Estimated by a model fitted to DFT

1. α-Al2O3 (R-3c), complex of substitutional Si on the O sublattice and a Cu atom at an interstitial site: estimated HSE06 (remark: shallow levels aren't counted) +4/+3 transition level relative to the CBM (downward) 6.11 eV
2. HfZrO4 (Pc), O interstitial beside Lu in place of one Hf atom, an ordered alloy: ML-predicted HSE06 energy released by the reaction Lu_Hf(-1) + O_i(+2) → Lu_Hf–O_i(+1) 0.68 eV
3. BN (F-43m), Be interstitial carrying total charge +2, zinc-blende: ML-estimated r2SCAN kinetic barrier to long-range diffusion 1.69 eV
4. fluorite-type CaF2, vanadium diffusing interstitially, 5+ charge state: surrogate HSE migration barrier 2.47 eV
5. orthorhombic Si2N2O, interstitial Co atom [+3]: surrogate r2SCAN diffusion barrier 0.69 eV
6. cuprite Cu2O, Cd substituting for Cu in the first coordination shell of the Cl_O substitutional defect: ML-HSE06 defect-pair binding energy for Cd_Cu(+1) + Cl_O(-1) → Cd_Cu–Cl_O(0) 0.95 eV
7. ZnO (P63mc), Re interstitial in the +2 charge state, wurtzite: ML-r2SCAN hopping barrier for long-range diffusion 1.18 eV
8. zinc-blende CdTe (F-43m), As_Te substitution next to zirconium in place of one cadmium atom: surrogate HSE06 neutral complex dissociation energy 2.1 eV
9. ZrSiO4 (I41/amd), first-neighbour pair formed by one W atom in place of a host Si atom and a single K atom replacing Si: ML-predicted HSE06 binding energy (attraction positive) for K_Si(-2) + W_Si(+2) → K_Si–W_Si(0) 1.48 eV
10. hafnon, HfSiO4, Mg_Hf-Y_Hf pair: ML-HSE06 (remark: shallow levels aren't counted) thermodynamic charge transition level (+1/0) from the valence band 0.21 eV
11. Y2O3 (Ia-3), S in interstitial configuration [+2], bixbyite: ML-estimated r2SCAN migration barrier 1.6 eV
12. germanium, F on Ge's site next to interstitial Cl: estimated HSE06 complex binding energy with E_F at mid-gap 2.06 eV